ML estimates (not first-principles results):

crystal & symmetry & method & remark & result \\
\hline
Os4ZnAl6Si & C2 & ML-rev-vdW-DF2 & - & predicted energy band gap 0.5 eV \\
Br6PdRa & R-3m & ML-r2SCAN & - & E_f -1.1 eV per atom \\
Li3YS3 & R-3 & ML-r2SCAN+rVV10 & - & shear modulus 32 GPa \\
amorphous Ta0.7Dy0.3O2.2 on 3C-SiC & - & ML-r2SCAN with hybrid band edges & a learned potential made the glass; this method failed a lab check; 4f levels left out & conduction band offset (Ta0.7Dy0.3O2.2 relative to 3C-SiC) 1.8 eV \\